Estimates from a network trained on simulations:

Calculations on rhombohedral Sr2PAt (space group R-3m, No. 166) with ML-HSE06 yield an estimated bandgap energy of 2.23 eV.
With ML-HSE06, we obtain for K2MnCl2F4 (space group I4/mmm) an estimated bandgap energy of 3.30 eV.
With ML-HSE06, we obtain for triclinic RbPtLaTe3 (space group P-1, No. 2) an estimated bandgap energy of 1.13 eV.
With ML-HSE06, we obtain for Rb2IrCl2F4 (space group I4/mmm) an estimated bandgap energy of 1.90 eV.
With ML-HSE06, we obtain for orthorhombic GeSeO4 (space group C2221, No. 20) an estimated bandgap energy of 5.75 eV.
With ML-HSE06, we obtain for orthorhombic SnMgCd2Te4 (space group Pmn21, No. 31) an estimated bandgap energy of 1.68 eV.
Calculations on Mg3Be4Al4Rh (space group P-1) with ML-GW (G0W0@r²SCAN) yield an estimated bandgap energy of 0.44 eV.
With ML-HSE06, we obtain for AgPd(BrO3)3 (space group P-1) an estimated bandgap energy of 2.88 eV.
Calculations on monoclinic YCuThTe4 (space group P2/m, No. 10) with ML-HSE06 yield an estimated bandgap energy of 1.06 eV.
With ML-HSE06, we obtain for tetragonal Dy9Sb6Pd2S4O5 (space group I41/a, No. 88) (remark: 4f levels left out) an estimated bandgap energy of 0.00 eV.
With ML-G0W0 with spin-orbit coupling, we obtain for tetragonal AgZn6Al17O32 (space group P-42m, No. 111) an estimated bandgap energy of 5.08 eV.
Calculations on monoclinic C4H16As2Ir2O8 (space group P21/c, No. 14) with ML-HSE06 yield an estimated bandgap energy of 4.29 eV.
Calculations on C7H12Br2O (space group P-1) with ML-HSE06 yield an estimated bandgap energy of 5.17 eV.
With ML-HSE06, we obtain for tetragonal Li2HgSiTe4 (space group I-4, No. 82) an estimated bandgap energy of 2.20 eV.
With ML-HSE06, we obtain for CsCu2NbO4 (space group I4/mcm) an estimated bandgap energy of 3.59 eV.
Calculations on cubic Ac2Ge2O7 (space group Fd-3m, No. 227) with ML-HSE06 yield an estimated bandgap energy of 3.12 eV.
Calculations on CuMgZnGaSe4 (space group I-4) with ML-DD-r²SCANH with spin-orbit coupling yield an estimated bandgap energy of 2.21 eV.
Calculations on tetragonal CaCd2F6 (space group P42/mnm, No. 136) with ML-DD-r²SCANH with spin-orbit coupling yield an estimated bandgap energy of 9.39 eV.
Calculations on tetragonal CaMnBiH (space group P4/nmm, No. 129) with ML-HSE06 yield an estimated bandgap energy of 0.88 eV.
With ML-QSGW, we obtain for orthorhombic MnSnTe2 (space group Pmc21, No. 26) an estimated bandgap energy of 1.33 eV.
Calculations on monoclinic InCrF6 (space group C2/m, No. 12) with ML-HSE06 yield an estimated bandgap energy of 5.23 eV.
Calculations on tetragonal Si14H13NO7 (space group I-4m2, No. 119) with ML-HSE06 yield an estimated bandgap energy of 3.95 eV.
Calculations on monoclinic Fe2IBrF6 (space group P21, No. 4) with ML-HSE06 yield an estimated bandgap energy of 1.45 eV.
Calculations on monoclinic Sr3CaN2I2 (space group Cm, No. 8) with ML-HSE06 yield an estimated bandgap energy of 3.07 eV.
With ML-HSE06, we obtain for MnV4Cr2NiO16 (space group P21/m) an estimated bandgap energy of 2.06 eV.
With ML-HSE06, we obtain for rhombohedral Ag2Cr3NbS8 (space group R-3, No. 148) an estimated bandgap energy of 0.66 eV.
Calculations on tetragonal Hf3SnO8 (space group I-42m, No. 121) with ML-HSE06 yield an estimated bandgap energy of 5.76 eV.
With ML-HSE06, we obtain for orthorhombic BeAlRhSe4 (space group Imma, No. 74) an estimated bandgap energy of 1.48 eV.
Calculations on VH2P3O10 (space group P21/c) with ML-HSE06 yield an estimated bandgap energy of 3.53 eV.
Calculations on cubic HoCo3Cr4O12 (space group Im-3, No. 204) with ML-HSE06 (remark: 4f levels left out) yield an estimated bandgap energy of 2.50 eV.
Calculations on tetragonal Li8Ag32IF39 (space group P4, No. 75) with ML-DD-RSH-CAM with spin-orbit coupling yield an estimated bandgap energy of 2.67 eV.
Calculations on tetragonal SrCdSn2P4 (space group I-4, No. 82) with ML-HSEsol yield an estimated bandgap energy of 1.15 eV.